Q: What does ML-r2SCAN meta-GGA give for Mg2Pt4AuSn3 in P-4m2, tetragonal?
A: The energy of formation is -0.51 eV per atom.

Q: What does ML-r2SCAN meta-GGA give for VCuGaAl in Pmmm, orthorhombic?
A: The shear modulus is 87 GPa.

Task: estimate the ML-r2SCAN meta-GGA result for Cs3PO3F2 in Fmm2.
Answer: mean electron mass 0.46 electron masses

Task: estimate the ML-r2SCAN+U result for Mn2FeAsO6 in P21/c, monoclinic (T/K = 300).
Answer: isotopically pure lattice thermal conductivity 4.2 W/(m K)

Q: What does ML-r2SCAN+U give for Cs2CrO3 in Cmce, orthorhombic?
A: The mean electron mass is 8.5 electron masses.

Q: What does ML-r2SCAN+rVV10 give for Pd3Te2(110) [Cmcm] on InS(010) [Pnnm] (remark: this method failed a lab check)?
A: The work of separation is 1.24 J/m².

Q: What does ML-r2SCAN meta-GGA give for Bi2PuO6 in Immm, orthorhombic?
A: The mean electron mass is 4.6 electron masses.

Task: estimate the ML-r2SCAN meta-GGA result for Y2Cu16Zn in R3m.
Answer: estimated band gap 0.00 eV

Task: estimate the ML-r2SCAN meta-GGA result for amorphous La61Pt39 oxynitride with 17% N (remark: a learned potential made the glass).
Answer: formation energy -2.42 eV/atom

Q: What does ML-r2SCAN meta-GGA give for NbO2F in Imma, orthorhombic?
A: The mean electron mass is 0.54 electron masses.

Q: What does ML-r2SCAN with HSE06 band edges give for Zr vacancy in ZrSnO4 in Cm (in the growth that favours it most) (remark: further charges may be stable)?
A: The formation energy with Fermi level in mid gap is 5.88 eV.

Task: estimate the ML-r2SCAN meta-GGA result for Ni2RhIr in Pmm2, orthorhombic.
Answer: plasma frequency 5.13 eV